Approximate values from a learned model for known or invented materials (not first-principles results):

Crystal & Space group & Theory & Result \\
\hline
PtSb$_4$ (platinum antimonide) & I4$_1$/a & ML-r2SCAN+rVV10 & predicted E$_g$ (with SOC) 0.00 eV \\
PuI$_2$BrCl$_2$ & C2/m & ML-r2SCAN+rVV10 & D$_{calc}$ 4.94 g/cm^3 \\
CaCrSb & P-62m & ML-r2SCAN+rVV10 & Ranganathan–Ostoja-Starzewski anisotropy index 0.212 \\
CaSrBe$_2$Sb$_2$O & Immm & ML-r2SCAN and r2SCAN+rVV10 & normal-incidence reflectance below the band gap 0.240 \\